Crystal  Symmetry  Theory  Plasmonic quality factor −ε$_1$/ε$_2$ at 633 nm
tetragonal CaYZrGa$_3$Ni$_4$  P$\bar{4}$m2, #115  ML-r²SCAN  0.11
tetragonal Mg$_3$Ag$_4$In  I4/mmm, #139  ML-r²SCAN  0.24